# Predictions of a model fitted to DFT for possibly hypothetical materials

formula, space group, functional, direct absorption edge (α = 1 μm⁻¹) [eV]
Cs2SrCaBr6, Fm-3m, ML-r²SCAN shifted to the HSE06 gap + SOC, 5.64